# Values estimated by a neural network for known or invented materials

compound & space group & system & functional & remark & result \\
\hline
ordered Ni$_2$Ge$_{0.5}$Si$_{0.5}$ (101) surface & No. 62 & - & ML-r2SCAN & - & γ$_{surf}$ 1.78 J/m² \\
BiSbSe3 & Pnma & (101) surface & ML-r²SCAN+rVV10 & - & γ$_{surf}$ 0.28 J/m² \\
AlMo$_2$Pt & No. 131 & - & ML-r2SCAN & - & shear modulus G 110 GPa \\
V3Rh3Ir2 & Pmmm & - & ML-r2SCAN & - & plasma frequency 4.65 eV \\
Cmcm TiSi2(010) on R-3m NaErS2(0001) & - & - & ML-r²SCAN+rVV10 & this method failed a lab check & interfacial work of separation 0.46 J/m² \\
a-SiO$_2$/(Ca,Lu)O$_x$/a-HfO$_2$ (Ca:Lu = 75:25 in the interlayer) & - & - & ML-r2SCAN & a learned potential made the glass; this method failed a lab check; the HfO2 is largely crystalline & V$_t$ shift -0.737 V \\
As$_4$BeSi$_2$Zn (100) surface & No. 82 & - & ML-r2SCAN & - & ionization energy 5.11 eV \\
Nb$_6$C$_5$ deposited on Si(110), with S segregation & - & - & ML-r²SCAN with HSE06 band edges & this method failed a lab check & n-type barrier height 0.27 eV \\